# Approximate values from a learned model for known or invented materials

Y2IrO6 (space group R-3m) by ML-r2SCAN shifted to the HSE06 gap => n⊥c (λ = 589 nm) 3.50
CsKPtF₆ (space group P312) by ML-r2SCAN shifted to the HSE06 gap with spin–orbit coupling => n⊥c (λ = 589 nm) 1.50
FePdPO₆ (space group P-31c) by ML-r2SCAN+U shifted to the HSE06 gap => n⊥c (λ = 589 nm) 2.86
FrPb(SeO3)F (space group P-6m2) by ML-r2SCAN shifted to the HSE06 gap => n⊥c (λ = 589 nm) 1.94
Rb₂KSc₃F₁₂ (space group R-3m) by ML-r2SCAN shifted to the HSE06 gap => n⊥c (λ = 589 nm) 1.43
AgZn₂AlO₄ (space group I-42m) by ML-r2SCAN shifted to the HSE06 gap => n⊥c (λ = 589 nm) 2.04
ZnSnMoO₆ (space group P-31c) by ML-r2SCAN shifted to the HSE06 gap => n⊥c (λ = 589 nm) 2.53
Cr3SeCl7 (space group P3m1) by ML-r2SCAN+U+rVV10 shifted to the HSE06 gap => n⊥c (λ = 589 nm) 2.30
Cr₇CuAu₈O₁₆ (space group P6₄22) by ML-r2SCAN shifted to the HSE06 gap => n⊥c (λ = 589 nm) 3.18
Bi6TeO12 (space group R-3) by ML-r2SCAN shifted to the HSE06 gap => n⊥c (λ = 589 nm) 2.37
Sc₂Zn(CO₃)₂ (space group R-3) by ML-r2SCAN shifted to the HSE06 gap => n⊥c (λ = 589 nm) 2.02
Cu₂Ti₃Sb(AsO₄)₆ (space group R3) by ML-r2SCAN+U shifted to the HSE06 gap => n⊥c (λ = 589 nm) 2.01
Ca₂ZnN₂ (space group I4/mmm) by ML-r2SCAN shifted to the HSE06 gap => n⊥c (λ = 589 nm) 2.31
Na2InGaS4 (space group I-4) by ML-r2SCAN+rVV10 shifted to the HSE06 gap => n⊥c (λ = 589 nm) 2.21
Li3CrF6 (space group R3) by ML-r2SCAN+U shifted to the HSE06 gap => n⊥c (λ = 589 nm) 1.47
BiCrBaO6 (space group P42nm) by ML-r2SCAN+U shifted to the HSE06 gap => n⊥c (λ = 589 nm) 2.81